Estimates, from a fitted model

For each compound: ML-estimated refractive index; ML-estimated melting point [K]; ML-estimated volume per atom [Å³]; ML-estimated enthalpy of formation ΔH_f [eV atom⁻¹]; ML-estimated thermal conductivity [W/m·K]
SiSb₆O₁₇ | 1.92, 1414, 12.52, -1.71, 4.69
CsZn₄VO₇ | 1.93, 1394, 14.18, -2.00, 1.65
SrZnFeF₇ | 1.50, 1082, 13.17, -3.08, 1.91
Cu₂HgBr₄ | 2.18, 614, 26.7, -0.59, 0.76
Li₂CuF₄ | 1.43, 964, 10.25, -2.65, 2.61
Pd(HgO₃)₂Cl₂ | 1.94, 586, 16.59, -0.30, 1.10
NNaOSi | 1.71, 1603, 11.78, -1.97, 7.2
TiAlAgO₄ | 2.07, 1469, 12.00, -2.67, 1.69
SmCoS₂ClO₆ | 1.76, 1056, 15.01, -1.96, 2.06
SCl₂O₆ | 1.65, 251, 16.66, -0.31, 2.17
BaCr₂Ag₂O₈ | 2.23, 1103, 14.49, -1.72, 1.07
Ce₂Te₇Cl₂S₁₇ | 2.71, 730, 26.6, -0.48, 0.83
CrCO3 | 2.03, 1462, 9.39, -1.87, 9.6
CoPH₄Cl₃ | 1.81, 453, 15.10, -0.63, 2.20
Ba5H4Ru2Cl2O10 | 1.88, 1266, 16.24, -2.14, 1.53
KSb₄N₇ | 2.60, 922, 16.86, 0.25, 5.5